ML estimates for possibly hypothetical materials:

* Rb₂WF₆ (#164): ML-r2SCAN+U conduction-band effective mass parallel to the ab plane 20.0 m_0
* NiPdO3 (R3c): ML-r2SCAN+U conduction-band effective mass parallel to the ab plane 1.77 m_0
* In₂(CN₂)₃ (#167): ML-DFT (r2SCAN) conduction-band effective mass parallel to the ab plane 1.04 m_0
* Rb₂OsBr₄F₂ (#139): ML-r2SCAN+rVV10 conduction-band effective mass parallel to the ab plane 23.2 m_0
* KSrScF6 (P-31c): ML-DFT (r2SCAN) conduction-band effective mass parallel to the ab plane 5.1 m_0
* RbTlSn₂Br₆ (#146): ML-r2SCAN+rVV10 conduction-band effective mass parallel to the ab plane 1.06 m_0
* GeVO₄F (#129): ML-r2SCAN+U conduction-band effective mass parallel to the ab plane 2.25 m_0
* KCd₂Be₂As₂P (#166): ML-DFT (r2SCAN) conduction-band effective mass parallel to the ab plane 0.216 m_0
* Na₂SrPaS₄ (#119): ML-DFT (r2SCAN) conduction-band effective mass parallel to the ab plane 4.1 m_0
* Zn2AsCl (I-42d): ML-r2SCAN+rVV10 conduction-band effective mass parallel to the ab plane 0.169 m_0
* Nb3PI4Cl3 (P3m1): ML-r2SCAN+rVV10 conduction-band effective mass parallel to the ab plane 4.1 m_0
* Ho₂TiF₆ (#164): ML-r2SCAN+U conduction-band effective mass parallel to the ab plane 3.5 m_0
* Rb2TiV2O8 (P4bm): ML-DFT (r2SCAN) conduction-band effective mass parallel to the ab plane 4.0 m_0
* Bi₉In₅S₂₁ (#146): ML-DFT (r2SCAN) conduction-band effective mass parallel to the ab plane 0.76 m_0
* Cs₃I₂Br (#164): ML-r2SCAN+rVV10 conduction-band effective mass parallel to the ab plane 0.39 m_0
* HoNbO₄ (#88): ML-DFT (r2SCAN) conduction-band effective mass parallel to the ab plane 2.22 m_0
* Ba₃Ho₂O₅Cl₂ (#139): ML-DFT (r2SCAN) conduction-band effective mass parallel to the ab plane 0.50 m_0
* Ba2ZrSe4 (I4/mmm): ML-r2SCAN+rVV10 conduction-band effective mass parallel to the ab plane 0.166 m_0
* NaPt₂S₃ (#186): ML-DFT (r2SCAN) conduction-band effective mass parallel to the ab plane 0.47 m_0
* Gd₂Si₂O₇ (#96): ML-DFT (r2SCAN) conduction-band effective mass parallel to the ab plane 32 m_0
* K₃GdNb₂O₈ (#164): ML-DFT (r2SCAN) conduction-band effective mass parallel to the ab plane 0.89 m_0
* Ba2AuGaO6 (R-3m): ML-DFT (r2SCAN) conduction-band effective mass parallel to the ab plane 2.05 m_0
* Rb₂CaCdF₆ (#123): ML-DFT (r2SCAN) conduction-band effective mass parallel to the ab plane 0.53 m_0
* Ca4P2O (I4/mmm): ML-r2SCAN+rVV10 conduction-band effective mass parallel to the ab plane 0.270 m_0
* chalcopyrite AgGaTe₂: ML-DFT (r2SCAN) conduction-band effective mass parallel to the ab plane 0.082 m_0
* MgMnCl4 (R-3m): ML-r2SCAN+U+rVV10 conduction-band effective mass parallel to the ab plane 1.65 m_0
* CsTlGeF2Cl2 (I4mm): ML-r2SCAN+rVV10 conduction-band effective mass parallel to the ab plane 0.41 m_0
* Zr3RuO8 (R-3m): ML-r2SCAN+rVV10 conduction-band effective mass parallel to the ab plane 3.4 m_0
* BaCa8P6 (R-3): ML-r2SCAN+rVV10 conduction-band effective mass parallel to the ab plane 1.13 m_0
* Mg₂Ti₃O₈ (#166): ML-DFT (r2SCAN) conduction-band effective mass parallel to the ab plane 1.13 m_0
* Cd₃Te₂Br₂ (#137): ML-r2SCAN+rVV10 conduction-band effective mass parallel to the ab plane 0.202 m_0
* HfMo₂O₈ (#164): ML-r2SCAN+rVV10 conduction-band effective mass parallel to the ab plane 0.70 m_0